Predictions of a model fitted to DFT (not first-principles results).

Formula, Functional, Remark, Result
In0.0625Al0.6875Ga0.25N/In0.25Al0.75N on GaN(0001), ML-HSE06 + spin-orbit coupling, this method failed a lab check, conduction band offset ΔE_c (positive if lower in In0.0625Al0.6875Ga0.25N) -0.55 eV
"interface of In0.8125Ga0.1875As0.1875P0.8125 with Ge, strained to In0.9375Ga0.0625P (110)", ML-HSE06 + spin-orbit coupling, this method failed a lab check, conduction band offset ΔE_c (positive if lower in In0.8125Ga0.1875As0.1875P0.8125) -0.27 eV
"interface of In0.875Ga0.125As0.75Sb0.25 with Ga0.5625Al0.4375Sb, strained to InAs (110)", ML-HSE06 + spin-orbit coupling, this method failed a lab check, conduction band offset ΔE_c (positive if lower in In0.875Ga0.125As0.75Sb0.25) 1.14 eV
"interface of GaSb0.4375As0.5625 with Al0.375In0.625As, strained to In0.75Ga0.25As (110)", ML-HSE06 + spin-orbit coupling, this method failed a lab check, conduction band offset ΔE_c (positive if lower in GaAs0.5625Sb0.4375) 0.06 eV
"interface of Ga0.75In0.25Sb with InAs, strained to GaAs0.0625Sb0.9375 (001)", ML-HSE06 + spin-orbit coupling, this method failed a lab check, conduction band offset ΔE_c (positive if lower in In0.25Ga0.75Sb) -0.81 eV
"interface of Ga0.8125Al0.1875N with In0.125Al0.375Ga0.5N, strained to ZnO (10−10)", ML-HSE06 + spin-orbit coupling, this method failed a lab check, conduction band offset ΔE_c (positive if lower in Al0.1875Ga0.8125N) -0.12 eV
Ge0.875Sn0.125/Al0.75Ga0.25As on Si0.75Ge0.25(110), ML-HSE06 + spin-orbit coupling, this method failed a lab check, conduction band offset ΔE_c (positive if lower in Ge0.875Sn0.125) 0.22 eV
"interface of GaSb with In0.25Al0.75As0.375Sb0.625, strained to InAs (001)", ML-HSE06 + spin-orbit coupling, this method failed a lab check, conduction band offset ΔE_c (positive if lower in GaSb) 0.31 eV
"interface of GaAs0.125P0.5625Sb0.3125 with In0.375Al0.625As0.1875P0.8125, strained to GaAs (001)", ML-HSE06 + spin-orbit coupling, this method failed a lab check, conduction band offset ΔE_c (positive if lower in GaAs0.125P0.5625Sb0.3125) -0.26 eV
ZnO/InN on Cd0.25Zn0.75O(0001), ML-HSE06 + spin-orbit coupling, this method failed a lab check, conduction band offset ΔE_c (positive if lower in ZnO) -0.99 eV
"interface of In0.1875Al0.8125As0.9375P0.0625 with AlAs, strained to In0.1875Al0.8125As (001)", ML-HSE06 + spin-orbit coupling, this method failed a lab check, conduction band offset ΔE_c (positive if lower in In0.1875Al0.8125As0.9375P0.0625) -0.13 eV
In0.3125Ga0.6875As/Al0.5Ga0.5As0.75P0.25 on GaAs(001), ML-HSE06 + spin-orbit coupling, this method failed a lab check, conduction band offset ΔE_c (positive if lower in In0.3125Ga0.6875As) 0.54 eV
In0.5Al0.5Sb/In0.9375Ga0.0625As0.8125P0.1875 on In0.125Al0.875Sb(110), ML-HSE06 + spin-orbit coupling, this method failed a lab check, conduction band offset ΔE_c (positive if lower in In0.5Al0.5Sb) -1.38 eV
"interface of InAs with Ga0.375In0.625As, strained to InAs (110)", ML-HSE06 + spin-orbit coupling, this method failed a lab check, conduction band offset ΔE_c (positive if lower in InAs) -0.09 eV
"interface of In0.625Al0.25Ga0.125As with AlSb0.5625As0.4375, strained to InAs0.5Sb0.5 (001)", ML-HSE06 + spin-orbit coupling, this method failed a lab check, conduction band offset ΔE_c (positive if lower in In0.625Al0.25Ga0.125As) 0.80 eV
AlAs0.9375Sb0.0625/In0.125Al0.875As0.75P0.25 on InP(110), ML-HSE06 + spin-orbit coupling, this method failed a lab check, conduction band offset ΔE_c (positive if lower in AlAs0.9375Sb0.0625) -0.07 eV
In0.5625Ga0.4375As/Hg0.3125Mg0.6875S on In0.3125Ga0.6875As(001), ML-HSE06 + spin-orbit coupling, this method failed a lab check, conduction band offset ΔE_c (positive if lower in In0.5625Ga0.4375As) 0.27 eV
InP/In0.375Al0.625As0.75Sb0.25 on GaSb(001), ML-HSE06 + spin-orbit coupling, this method failed a lab check, conduction band offset ΔE_c (positive if lower in InP) 0.37 eV
"interface of Cd0.3125Zn0.6875Se with Sn0.125Ge0.875, strained to InP (001)", ML-HSE06 + spin-orbit coupling, this method failed a lab check, conduction band offset ΔE_c (positive if lower in Zn0.6875Cd0.3125Se) -0.26 eV
Si0.90625Sn0.09375/AlAs0.5625P0.4375 on Ge(110), ML-HSE06 + spin-orbit coupling, this method failed a lab check, conduction band offset ΔE_c (positive if lower in Si0.90625Sn0.09375) 0.23 eV
"interface of GaSb0.5625As0.4375 with Al0.75Ga0.25As0.4375Sb0.5625, strained to InP (001)", ML-HSE06 + spin-orbit coupling, this method failed a lab check, conduction band offset ΔE_c (positive if lower in GaAs0.4375Sb0.5625) 0.45 eV
"interface of In0.5Ga0.5As0.9375P0.0625 with Zn0.6875Hg0.3125Se, strained to Si0.25Ge0.75 (001)", ML-HSE06 + spin-orbit coupling, this method failed a lab check, conduction band offset ΔE_c (positive if lower in In0.5Ga0.5As0.9375P0.0625) -0.18 eV
"interface of GaP with GaP0.75As0.25, strained to GaAs (001)", ML-HSE06 + spin-orbit coupling, this method failed a lab check, conduction band offset ΔE_c (positive if lower in GaP) 0.12 eV
"interface of Al0.5625Ga0.4375As0.1875P0.8125 with GaP, strained to Al0.5625Ga0.4375P (110)", ML-HSE06 + spin-orbit coupling, this method failed a lab check, conduction band offset ΔE_c (positive if lower in Al0.5625Ga0.4375As0.1875P0.8125) 0.35 eV